Output of a DFT surrogate for materials that may not exist:

ML-r2SCAN+rVV10 gives V$_{Se}^{0}$ in sodium cadmium gallium selenide (Na$_{2}$CdGa$_{2}$Se$_{5}$) (space group Cm, #8) (Se-rich regime) a defect formation enthalpy ΔH$_{f}$ of 1.92 eV.
ML-r2SCAN+rVV10 gives V$_{Y}^{0}$ in ClO$_{12}$Sb$_{4}$Tl$_{2}$Y (space group P$\bar{3}$1c, #163) (Y-rich regime) a defect formation enthalpy ΔH$_{f}$ of 13.91 eV.
ML-hybrid DFT (HSE06) predicts that a neutral O vacancy in C3H6O2 (space group Pnma) (O-rich) has a defect formation enthalpy ΔH$_{f}$ of 3.29 eV.
ML-DFT (r2SCAN) gives V$_{O}^{0}$ in gadolinium osmium oxide (Gd$_{2}$Os$_{2}$O$_{7}$) (space group Fd$\bar{3}$m, #227) (O-rich regime) a defect formation enthalpy ΔH$_{f}$ of 4.32 eV.
ML-r2SCAN+rVV10 predicts that V$_{Te}^{0}$ in Ag$_{2}$SSnTe$_{2}$ (space group Cmc2$_{1}$, #36) (Te-rich regime) has a defect formation enthalpy ΔH$_{f}$ of 0.88 eV.
ML-DFT (r2SCAN) gives a neutral N vacancy in Sr3CaZrN4 (space group P2/c) (N-rich) a defect formation enthalpy ΔH$_{f}$ of 2.97 eV.
ML-DFT (r2SCAN) gives a neutral Ti vacancy in ZrTi7W (space group P4/mmm) (Ti-rich) a defect formation enthalpy ΔH$_{f}$ of 1.64 eV.
ML-DFT (r2SCAN) predicts that V$_{Cd}^{0}$ in Sr-Ag-Cd compound Sr$_{3}$AgCd$_{3}$ (space group Imm2, #44) (Cd-rich regime) has a defect formation enthalpy ΔH$_{f}$ of 0.82 eV.
ML-DFT (r2SCAN) gives a neutral Cd vacancy in Mg3Zn3Cd8Po10S4 (space group I-4m2) (Cd-rich) a defect formation enthalpy ΔH$_{f}$ of 1.79 eV.
ML-DFT (r2SCAN) predicts that V$_{Al}^{0}$ in rhodium aluminum boride (Rh$_{8}$Al$_{5}$B$_{4}$) (space group Cmmm, #65) (Al-rich regime) has a defect formation enthalpy ΔH$_{f}$ of 1.59 eV.
ML-DFT (r2SCAN) predicts that a neutral Ag vacancy in MgAgGeB (space group C2/m) (Ag-rich) has a defect formation enthalpy ΔH$_{f}$ of 0.51 eV.
ML-DFT (r2SCAN) predicts that V$_{Ta}^{0}$ in α-strontium metatantalate (Ta-rich regime) has a defect formation enthalpy ΔH$_{f}$ of 15.75 eV.
ML-DFT (r2SCAN) gives V$_{Pt}^{0}$ in PtTe$_{9}$Zn$_{2}$ (space group Cmmm, #65) (Pt-rich regime) a defect formation enthalpy ΔH$_{f}$ of 2.21 eV.
ML-DFT (r2SCAN) predicts that a neutral O vacancy in Sr5Al6O14 (space group Cmc21) (O-rich) has a defect formation enthalpy ΔH$_{f}$ of 6.34 eV.
ML-DFT (r2SCAN) gives V$_{Gd}^{0}$ in europium gadolinium oxide (Eu$_{3}$GdO$_{6}$) (space group R$\bar{3}$, #148) (Gd-rich regime) a defect formation enthalpy ΔH$_{f}$ of 12.01 eV.
ML-DFT (r2SCAN) predicts that V$_{N}^{0}$ in calcium indium nitride (CaIn$_{3}$N$_{4}$) (space group Pm$\bar{3}$m, #221) (N-rich regime) has a defect formation enthalpy ΔH$_{f}$ of -0.78 eV.